Compound & Method & Remark & Result \\
\hline
junction between In0.625Al0.375As0.9375Sb0.0625 and AlSb, pseudomorphic on InAs0.6875P0.3125(001) & ML-HSE06+SOC & this method failed a lab check & E_v(In0.625Al0.375As0.9375Sb0.0625) - E_v(AlSb) -0.4 eV \\
junction between In0.4375Al0.375Ga0.1875As and In0.75Al0.25P0.3125Sb0.6875, pseudomorphic on GaSb(001) & ML-HSE06+SOC & this method failed a lab check & E_v(In0.4375Al0.375Ga0.1875As) - E_v(In0.75Al0.25P0.3125Sb0.6875) -0.4 eV \\
Al0.125Ga0.875N/In0.125Ga0.875N on In0.1875Ga0.8125N(10−10) & ML-HSE06+SOC & this method failed a lab check & E_v(Al0.125Ga0.875N) - E_v(In0.125Ga0.875N) -0.1 eV \\
In0.125Ga0.875As0.125Sb0.875/In0.625Ga0.375As0.8125Sb0.1875 on InAs(001) & ML-HSE06+SOC & this method failed a lab check & E_v(In0.125Ga0.875As0.125Sb0.875) - E_v(In0.625Ga0.375As0.8125Sb0.1875) 0.3 eV \\